Surrogate-model predictions

2H-tungsten(IV) selenide, Mg_W–Vac_W center | ML-predicted HSE | binding energy (positive if they attract) (Mg_W(-1) + v_W(-1) → Mg_W–v_W(-2)) 1.36 eV
cuprite red copper oxide, In_i diffusion, triply positive | ML-estimated r²SCAN | migration barrier 0.59 eV
bixbyite diindium trioxide (Ia-3, cubic), Mo_In–K_i center | estimated HSE | binding energy (positive if they attract) (Mo_In(+2) + K_i(+1) → Mo_In–K_i(+3)) -0.64 eV
4H-carborundum (P63mc, hexagonal), Cd_C–S_C center | estimated HSE | binding energy (positive if they attract) (Cd_C(+1) + S_C(+2) → Cd_C–S_C(+3)) -0.38 eV
cubic zinc monosulfide, complex formed by Nb at the Zn position and interstitial vanadium | ML-HSE (remark: shallow levels aren't counted) | transition level above valence band (+3/+2) 0.77 eV
monoclinic HfO2 (P21/c), Zr on Hf's site next to interstitial Fe | ML-estimated HSE | binding energy (positive if they attract) (Zr_Hf(0) + Fe_i(+1) → Zr_Hf–Fe_i(+1)) 0.02 eV
alpha-aluminum(III) oxide (R-3c, rhombohedral), Mg_Al–F_i center | ML-estimated HSE | binding energy (positive if they attract) (Mg_Al(-1) + F_i(+1) → Mg_Al–F_i(0)) 1.04 eV
wurtzite GaN (P63mc), Sn on Ga's site next to interstitial Be | ML-estimated HSE | binding energy (positive if they attract) (Fermi level at the valence band's top) -1.06 eV